Estimated by a model fitted to DFT

## crystalline InGaZnO4, with Ga and Zn ordered in rows, 1NN complex of a single Be atom replacing Ga with Sn occupying one In site
ML-HSE06 results
charge-conserving binding energy for Be_Ga(-1) + Sn_In(+1) → Be_Ga–Sn_In(0): 0.32 eV

## monoclinic HfO2, lithium interstitial next to a lithium atom at an interstitial site
estimated HSE06 results
binding energy (positive if they attract) (Li_i(-1) + Li_i(+1) → Li_i–Li_i(0)): 0.75 eV

## WS2, In(i)(+1), bulk 2H
ML-estimated HSE06 results
long-range migration barrier: 1.36 eV

## beta-SiC, Be replacing a Si atom paired with an O_C substitution
ML-HSE06 results
remark: shallow levels aren't counted
energy of the +1/0 transition above the valence band top: 0.04 eV

## monoclinic Ga2O3, nitrogen atom occupying an oxygen site paired with a nitrogen atom at an interstitial site
estimated HSE06 results
remark: shallow levels aren't counted
transition level above valence band (+2/+1): 1.41 eV

## α-quartz SiO2, aluminum atom occupying a silicon site paired with lithium in place of one silicon atom
ML-estimated HSE06 results
remark: shallow levels aren't counted
position of the 0/-1 level above the VBM: 2.34 eV

## Hf0.5Zr0.5O2 in hafnia's polar orthorhombic form, with Hf and Zr in alternate (001) planes, Ge_Zr-Mg_Hf complex
surrogate HSE06 results
remark: shallow levels aren't counted
transition level above valence band (+1/0): 0.85 eV

## diamond-cubic Ge (Fd-3m), complex of one Mn atom in an interstitial position and P on the Ge sublattice at nearest-neighbour separation
estimated HSE06 results
remark: shallow levels aren't counted
+2/+1 ionization level above the VBM: 0.29 eV

## cubic BN, mobile interstitial Pt, q = 0
estimated HSE06 results
migration barrier: 1.46 eV

## zinc-blende GaAs, Sr replacing a Ga atom paired with a Zn atom occupying a Ga site
ML-predicted HSE06 results
pair binding energy at total charge 0: 0.41 eV

## orthorhombic Si2N2O, S substituting for O next to interstitial Co
ML-estimated HSE06 results
remark: shallow levels aren't counted
transition level above valence band (0/-1): 4.86 eV

## β-Si3N4, C on Si's site next to interstitial Cr
ML-predicted HSE06 results
remark: shallow levels aren't counted
0/-1 ionization level above the VBM: 3.31 eV